compound & space group & method & spacing between the uppermost valence band and the next one of like spin [eV] \\
\hline
Mg$_{2}$Mn$_{3}$FeF$_{12}$ (magnesium manganese iron fluoride) & P31m, no. 157 & ML-r2SCAN+U & 0.034 \\